Estimated by a model fitted to DFT

Q: What does surrogate HSE06 give for the (Re_Ca–Si_Ca) defect complex in Ca1 F2 (Fm-3m)?
A: The binding energy (positive if they attract) (between neutral defects) is 1.5 eV.

Task: estimate the ML-predicted HSE06 result for the (Mg_Al–Ni_i) defect complex in wurtzite AlN (P63mc) (remark: shallow levels aren't counted).
Answer: transition level above valence band (+1/0) 1.82 eV

Task: estimate the ML-HSE06 result for migration of the Bi interstitial in Cd1 Te1 (F-43m) (zinc-blende, +1 charge state).
Answer: migration barrier 0.92 eV

Task: estimate the surrogate HSE06 result for the (Sc_Hf–Ta_Hf) defect complex in ferroelectric orthorhombic HfO2 (remark: shallow levels aren't counted).
Answer: transition level above valence band (-2/-4) 5.41 eV

Task: estimate the ML-HSE06 result for interstitial Cu next to interstitial Li in 4H-SiC (P63mc).
Answer: binding energy (positive if they attract) (Cu_i(-1) + Li_i(+1) → Cu_i–Li_i(0)) 1.29 eV

Q: What does ML-r²SCAN give for migration of the Be interstitial in S2 W1 (P63/mmc) (bulk 2H, +2 charge state)?
A: The migration barrier is 0.62 eV.

Task: estimate the surrogate r²SCAN result for migration of the Ru interstitial in B1 N1 (F-43m) (zinc-blende, neutral).
Answer: migration barrier 1.4 eV

Task: estimate the surrogate HSE06 result for the (As_Ga–Zn_Ga) defect complex in cubic GaP.
Answer: binding energy (positive if they attract) (As_Ga(+2) + Zn_Ga(-1) → As_Ga–Zn_Ga(+1)) 0.72 eV

Task: estimate the estimated HSE06 result for the (In_Hf–O_i) defect complex in Hf1 O4 Zr1 (Pc) (ordered mixed crystal).
Answer: binding energy (positive if they attract) (In_Hf(-1) + O_i(0) → In_Hf–O_i(-1)) 0.18 eV

Task: estimate the surrogate r²SCAN result for migration of the Mg interstitial in Si (Fd-3m) (diamond-cubic, neutral).
Answer: migration barrier 1.23 eV

Task: estimate the surrogate HSE06 result for Hf on Si's site next to interstitial Be in α-quartz SiO2 (P3221).
Answer: binding energy (positive if they attract) (Hf_Si(-1) + Be_i(0) → Hf_Si–Be_i(-1)) 0.63 eV

Q: What does ML-HSE06 give for the (C_Ti–Sr_Ti) defect complex in rutile (TiO2)?
A: The binding energy (positive if they attract) (Fermi level at mid-gap) is 0.74 eV.

Q: What does estimated HSE06 give for As on O's site next to Ti on Sn's site in rutile SnO2 (P42/mnm)?
A: The binding energy (positive if they attract) (As_O(+3) + Ti_Sn(0) → As_O–Ti_Sn(+3)) is 1.13 eV.

Q: What does ML-HSE06 give for the (C_O–Sn_Ge) defect complex in rutile GeO2 (remark: shallow levels aren't counted)?
A: The transition level above valence band (+2/0) is 1.91 eV.

Q: What does estimated HSE06 give for diffusion of O-site Se via O vacancies in Hf1 O4 Si1 (I41/amd) (zircon-type, neutral)?
A: The migration barrier is 4.39 eV.

Task: estimate the ML-predicted HSE06 result for the (Mg_In–Mn_In) defect complex in Ga1 In1 O4 Zn1 (P2/m) (ordered mixed crystal) (remark: shallow levels aren't counted).
Answer: transition level below conduction band (0/-1) 1.67 eV